CdGe2S (R3m), (11-20) face | ML-r²SCAN | ionization potential (IP): 5.0 eV
interface of In0.125Ga0.875As0.8125P0.1875 with In0.25Al0.75As on a (110) Ge substrate | ML-HSE06+SOC (remark: this method failed a lab check) | CBO (second layer − the first layer): 0.1 eV
Y3ScP4 (Pm-3m) | ML-r²SCAN | estimated band gap: 0.0 eV
Sr2OsMoO6 (P21/c) | ML-r2SCAN+U and HSE06 | ε(0): 21
Sr2AlWO6 (I4/mmm) | ML-r2SCAN+U | electron band mass: 1.2 m_0
Th3Pt2C2 (R-3m) | ML-r²SCAN | ΔEf: -0.8 eV atom⁻¹
SnSr2 (P-3m1) | ML-HSE06 | estimated band gap: 0.4 eV
FeGa2N3 (Pbca) | ML-r2SCAN+rVV10 | shear modulus G: 88 GPa
MnRu(WO4)2 (Pmn21) | ML-r2SCAN+U | compression modulus: 196 GPa
SrZnBr4 (I41cd) | ML-r²SCAN | shear modulus G: 8 GPa
Co49W11Fe10B30 glass | ML-r²SCAN (remark: a learned potential made the glass) | E_form: 0.0 eV atom⁻¹
YNi4Sb2 (I4/mcm) | ML-r²SCAN | compression modulus: 129 GPa